Predictions of a model fitted to DFT for possibly hypothetical materials (not calculations)

At the ML-r2SCAN level, Mg6NbIn2W3O20 (space group P-1) shows a strongest infrared line of 416 cm-1.
At the ML-r2SCAN level, AgCuSc2O4 (space group P-6m2) shows a strongest infrared line of 332 cm-1.
At the ML-r2SCAN+rVV10 and r2SCAN level, SnTe3Se4O16 (space group #2) shows a strongest infrared line of 620 cm-1.
At the ML-r2SCAN and HSE06 level, Sr2GdCu2ScO7 (space group Ima2) shows a strongest infrared line of 379 cm-1.
At the ML-r2SCAN+rVV10 and r2SCAN level, InAsS2F2 (space group #156) shows a strongest infrared line of 304 cm-1.
At the ML-r2SCAN+U and HSE06 level, CoSn2O2(PO4)2 (space group #14) shows a strongest infrared line of 992 cm-1.
According to ML-r2SCAN+rVV10 and r2SCAN, C6Tl3KN2O4 (space group #9) has a strongest infrared line of 1935 cm-1.
At the ML-r2SCAN level, MgHf4(VO4)6 (space group R-3) shows a strongest infrared line of 792 cm-1.